Estimates for ideal, clean interfaces

With ML-predicted r²SCAN+rVV10, we obtain for K$_2$S$_3$(100) with a Cr(110) overlayer (remark: this method failed a lab check: work of separation) a work of interfacial separation of 2.64 J/m².
With ML-predicted r²SCAN+rVV10, we obtain for LaNi$_2$(110) with a TaN(10-10) [P-6m2] overlayer a work of interfacial separation of 2.81 J/m².
Calculations on CoGe(001) with a Ta$_2$C(0001) overlayer with ML-predicted r²SCAN+rVV10 yield a work of interfacial separation of 4.61 J/m².
With ML-predicted r²SCAN+rVV10, we obtain for YPt$_3$(110) with a Ta$_3$B$_2$(111) overlayer a work of interfacial separation of 5.21 J/m².
With ML-predicted r²SCAN+rVV10, we obtain for Ti(0001) deposited on MgO(110) (remark: this method failed a lab check: a work of adhesion's change between two substrates) a work of separation (WoS) of 2.77 J/m².
Calculations on In(101) deposited on TiAl-terminated Ti$_3$AlN(111) with ML-predicted r²SCAN+rVV10 (remark: this method has passed no lab check, and failed one on pairs that react) yield a work of separation (WoS) of 2.41 J/m².
Calculations on Fd-3m LuIr2(100) on R-3m LiRhO2(0001) with ML-predicted r²SCAN+rVV10 (remark: this method failed a lab check: work of separation) yield a work of interfacial separation of 2.18 J/m².
With ML-predicted r²SCAN+rVV10, we obtain for Pm-3m Ni3Si(111) on R-3m GeSb2Te4(0001) (remark: this method failed a lab check: work of separation) a work of interfacial separation of 1.32 J/m².
Calculations on ZrSi(111) with a Ru$_5$Si$_3$(100) overlayer with ML-predicted r²SCAN+rVV10 yield a work of interfacial separation of 3.88 J/m².
Calculations on Pnma TiB(001) on I4/m Ga2Te5(121) with ML-predicted r²SCAN+rVV10 (remark: this method failed a lab check: work of separation) yield a work of interfacial separation of 2.58 J/m².
Calculations on Sr(10-10) with a NbSi$_2$(10-11) overlayer with ML-predicted r²SCAN+rVV10 yield a work of interfacial separation of 2.25 J/m².
With ML-predicted r²SCAN+rVV10, we obtain for Os(0001) with a LaPd$_3$(111) overlayer a work of interfacial separation of 3.48 J/m².
With ML-predicted r²SCAN+rVV10, we obtain for Cmcm YSi(001) on Pmmn Cu3Sn(021) a work of interfacial separation of 2.09 J/m².
With ML-predicted r²SCAN+rVV10, we obtain for Bi$_2$Se$_3$(0001) with a Nd(0001) overlayer (remark: this method failed a lab check: work of separation) a work of interfacial separation of 1.94 J/m².
Calculations on ZnO(11-20) with a Ta$_3$S$_2$(010) overlayer with ML-predicted r²SCAN+rVV10 (remark: this method failed a lab check: work of separation) yield a work of interfacial separation of 0.43 J/m².
With ML-predicted r²SCAN+rVV10, we obtain for Pm-3m MgAu(100) on Pm-3m ZrRu(110) a work of interfacial separation of 2.93 J/m².
Calculations on Im-3m Mo(111) on P-31c Ti6O(0001) with ML-predicted r²SCAN+rVV10 yield a work of interfacial separation of 4.8 J/m².
With ML-predicted r²SCAN+rVV10, we obtain for CaO(100) with an AgTaF$_6$(001) overlayer a work of interfacial separation of 0.97 J/m².
Calculations on hexagonal MoS$_2$(0001) with a ThIr$_5$(10-10) overlayer with ML-predicted r²SCAN+rVV10 (remark: this method failed a lab check: work of separation) yield a work of interfacial separation of 1.68 J/m².
With ML-predicted r²SCAN+rVV10, we obtain for cubic HfO$_2$(111) with a Mo$_2$C(101) overlayer (remark: this method failed a lab check: work of separation) a work of interfacial separation of 1.72 J/m².
With ML-predicted r²SCAN+rVV10, we obtain for Pm-3m ErMg(100) on Fm-3m NaH(100) (remark: this method failed a lab check: work of separation) a work of interfacial separation of 0.76 J/m².
With ML-predicted r²SCAN+rVV10, we obtain for TiNiSn(110) with a CoPt(101) overlayer (remark: this method failed a lab check: work of separation) a work of interfacial separation of 3.75 J/m².
Calculations on MgAl$_2$Se$_4$(0001) with an YOF(0001) overlayer with ML-predicted r²SCAN+rVV10 yield a work of interfacial separation of 0.34 J/m².
Calculations on Pd$_2$Si(0001) with a TaIrTe$_4$(001) overlayer with ML-predicted r²SCAN+rVV10 yield a work of interfacial separation of 1.21 J/m².